Surrogate-model predictions

diamond-cubic Ge [Fd-3m], O at a Ge site paired with Zr in place of one Ge atom by estimated HSE06 => stabilization energy of the pair in O_Ge(-2) + Zr_Ge(0) → O_Ge–Zr_Ge(-2) 1.53 eV
silicon, first-neighbour pair formed by substitutional Ta on the Si site and one Pt atom in place of a host Si atom by estimated HSE06 => binding energy (positive if they attract) (Pt_Si(0) + Ta_Si(+1) → Pt_Si–Ta_Si(+1)) 0.63 eV
theta-Al2O3 [C2/m], In on Al's site next to P on Al's site by ML-HSE06 => energy lowering upon pairing, In_Al(0) + P_Al(0) → In_Al–P_Al(0) 0.24 eV
zinc-blende GaAs, P_Ga-Zn_Ga complex by estimated HSE06 => binding energy (positive if they attract) (between neutral defects) 1.25 eV
c-BN, phosphorus dopant on a nitrogen site adjacent to vanadium at an interstitial site by surrogate HSE06 => pair binding energy for P_N⁰ + vanadiumᵢ⁺² -> (P_N–vanadiumᵢ)⁺² (isolated defects minus complex) 0.5 eV
4H-SiC [P63mc], Cl_C-F_C complex by ML-HSE06 => association energy for Cl_C(-1) + F_C(0) → Cl_C–F_C(-1) 1.81 eV
HfO2 [Pca21], Sn_Hf substitutional defect immediately neighbouring Zr on the Hf sublattice by estimated HSE06 => Fermi-level-dependent binding energy at the host's own trapped hole's level -0.04 eV
wurtzite ZnO [P63mc], carbon atom occupying an oxygen site beside silver in place of one zinc atom by ML-HSE06 => equilibrium binding energy at mid-gap 1.35 eV
zinc-blende InP, Fe_In substitutional defect as a nearest neighbour of the In vacancy by surrogate HSE06 => binding energy of the pair in charge state -2 0.17 eV
Hf0.5Zr0.5O2 in hafnia's polar orthorhombic form, with Hf and Zr in alternate (001) planes, nearest-neighbour configuration of substitutional Y on the Hf site and interstitial K by estimated HSE06 => fixed-charge binding energy (q = +1) 0.13 eV
cubic AlAs, Li_Al substitution next to Zn substituting for Al by surrogate HSE06 => complex binding energy, Li_Al(0) + Zn_Al(-1) → Li_Al–Zn_Al(-1) 0.09 eV
C [Fd-3m], Si at a site normally held by C and C at an interstitial site on neighbouring sites by surrogate HSE06 => complex binding energy with E_F at the valence band's top 1.29 eV
wurtzite GaN, 1NN complex of the O_N substitutional defect with one Co atom in an interstitial position by estimated HSE06 => pair binding energy at total charge 0 -0.07 eV
tetragonal SrTiO3, C on Sr's site next to interstitial N by ML-predicted HSE06 => equilibrium binding energy at the host's own trapped hole's level 1.77 eV
wurtzite AlN, complex of Y substituting for Al and Zn replacing an Al atom by surrogate HSE06 => association energy for Y_Al(0) + Zn_Al(+1) → Y_Al–Zn_Al(+1) 0.23 eV
α-quartz SiO2, As_Si-Te_O complex by ML-HSE06 => complex binding energy, As_Si(+1) + Te_O(+1) → As_Si–Te_O(+2) -0.15 eV
monoclinic ZrO2, Ba_Zr substitution next to a Mg_Zr substitution by estimated HSE06 => binding energy for E_F pinned at the conduction band's bottom -0.26 eV
cubic Sc2O3, one Ca atom in place of a host Sc atom directly beside a single As atom replacing Sc by surrogate HSE06 => binding energy of the neutral pair 2.41 eV
CaF2 [Fm-3m], Al on Ca's site next to Mg on Ca's site by ML-HSE06 => binding energy (positive if they attract) (Al_Ca(-1) + Mg_Ca(0) → Al_Ca–Mg_Ca(-1)) 0.33 eV
InGaZnO4 [P2/m], Fe-on-Zn substitution directly beside Al occupying one Ga site, an ordered alloy by ML-predicted HSE06 => Fermi-level-dependent binding energy at the valence band's top 0 eV